Estimates for ideal, clean interfaces

Compound	Functional	Remark	Work of separation [J/m²]
Cu(111) (Fm-3m)/YP(100) (Fm-3m)	estimated r2SCAN+rVV10	-	1.74
AlTi4N3(0001) (P6_3/mmc)/CuGaS2(101) (I-42d)	estimated r2SCAN+rVV10	this method failed a lab check: work of separation	3.23
SiO2(101) (P4_12_12)/TeO3(0001) (R-3c)	estimated r2SCAN+rVV10	-	2.8
Ni3C(11-23) (R-3c)/Co(0001) (P6_3/mmc)	estimated r2SCAN+rVV10	-	4.38